According to ML-r²SCAN+rVV10, NaLi3Sb2O10 in P1 has an enthalpy of formation of -1.5 eV atom⁻¹.

According to ML-r²SCAN+rVV10, Ag2GeCl5 in C2/m, No. 12 has an enthalpy of formation of -0.8 eV atom⁻¹.

At the ML-DFT (r2SCAN) level, Mg3Sn2 intermetallic in R-3c, No. 167 shows an enthalpy of formation of -0.1 eV atom⁻¹.

At the ML-r²SCAN+rVV10 level, Pr(HAsO3)(H2AsO2)·2H2O in P212121, No. 19 shows an enthalpy of formation of -1.4 eV atom⁻¹.